Estimates, from a fitted model

Columns: ML-estimated fundamental gap [eV]; ML-estimated enthalpy of formation ΔH_f [eV/atom]; ML-estimated highest Γ-point phonon frequency [cm⁻¹]; ML-estimated linear coefficient of thermal expansion [10⁻⁶/K]; ML-estimated Debye temperature [kelvin]
Ca1.14Er0.005F1.86 | 5.17 -4.02 356 20.3 455
Co3Sn1.64In0.36S2 | 0.26 -0.38 402 12.9 340
CrSSe3 | 0.98 -0.41 407 15.8 209
CsInSe2O6 | 4.59 -1.44 850 22.5 243
Cs2WO0.59Cl5.41 | 1.25 -1.77 599 32.7 140
CuScEuO4 | 2.12 -2.88 643 8.9 432
CuGa0.81N0.19O2 (R-3m) | 2.39 -1.40 872 8.3 425
Zn0.47Mn0.53Ga2Se4 (I-42m) | 2.40 -0.80 283 9.0 239
Cu2.96Zn0.04NO0.396 | 1.64 0.08 697 9.0 271
CdBa2Se5 | 1.90 -1.37 235 13.9 186
EuCrTeO6 | 2.43 -2.27 743 6.0 427
BiKTe2 | 0.58 -0.61 132 22.7 166
ErKGeS4 | 3.11 -1.46 419 16.8 228
K3Ag4Ge4Co3O16 | 2.34 -1.48 800 11.0 323
Na2C3Pb3O9F2 | 4.33 -1.76 1481 23.0 281
Lu2SrTe4 | 1.54 -1.62 159 12.9 179
BaFe2Mg0.4Ni0.6O5 | 1.96 -2.12 760 9.6 403
CoSn3P3 | 0.48 -0.25 348 11.7 352
Ir0.58Rh0.3456Pd0.0144Se2 | 0.65 -0.43 260 9.8 231
Cd3AsSe4Br | 2.18 -0.55 265 15.7 171
IrNaO2 (R-3m) | 1.87 -1.22 552 10.9 388
Mg0.2Mn0.8PtN2 | 0.85 -0.15 731 6.1 389
SnZr0.76Ti0.24Se3 | 0.85 -1.03 278 11.9 198
NbAgS2O7 (Cmcm) | 3.00 -1.63 1168 14.2 333